Properties predicted by machine learning for real and hypothetical materials.

- Pnma TiB(001) on I41/a BaMoO4(101): ML-r²SCAN+rVV10 with HSE06 band edges (remark: this method failed a lab check) p-type SBH 5.27 eV
- lutetium monosulfide (100) (Fm-3m) on cadmium sulfide (100) (F-43m), coincidence cell 2: ML-r²SCAN+rVV10 with HSE06 band edges (remark: this method failed a lab check) p-type SBH 2.25 eV